Rough figures, taken from calculations and perturbed at random

monoclinic HfO2, Nb_Hf-Sn_Hf pair by approximate HSE06 => ε(0/-2) − E_V 4.59 eV
HfZrO4 [Pc], Hf vacancy, an ordered alloy by approximate HSE06 (remark: v_Hf(0) can rearrange into a lower defect; the host may rearrange around v_Hf(0); the host may rearrange around v_Hf(-1); v_Hf can rearrange into a lower defect) => 0/-1 charge-state transition energy above the VBM 1.65 eV
4H-SiC, B_C-Cl_C complex by approximate HSE06 => transition level above valence band (0/-1) 3.03 eV
monoclinic ZrO2, substitutional N on the O sublattice next to a vacancy on the O site by approximate HSE06 (remark: N_O–v_O(+6) may not be converged) => (+6/+4) level measured from the valence band maximum 0.97 eV